{"compound": "Sr2OICl", "space_group": "Cmm2", "method": "ML-r2SCAN+rVV10", "electron effective mass m* [m0]": 0.40}
{"compound": "NiBr2O6", "space_group": "#60", "method": "ML-r2SCAN+U", "electron effective mass m* [m0]": 2.39}
{"compound": "W2TmTbCl2O8", "space_group": "#63", "method": "ML-r2SCAN", "electron effective mass m* [m0]": 1.59}
{"compound": "C4H10O", "space_group": "#1", "method": "ML-r2SCAN+rVV10", "electron effective mass m* [m0]": 1.61}
{"compound": "C16H14S4", "space_group": "#14", "method": "ML-r2SCAN+rVV10", "electron effective mass m* [m0]": 3.8}
{"compound": "KLuMg6S8", "space_group": "Fm-3m", "method": "ML-r2SCAN", "electron effective mass m* [m0]": 0.48}
{"compound": "C6H10NAgO9S", "space_group": "#2", "method": "ML-r2SCAN+rVV10", "electron effective mass m* [m0]": 7.5}
{"compound": "MgBiF5", "space_group": "#14", "method": "ML-r2SCAN", "electron effective mass m* [m0]": 1.11}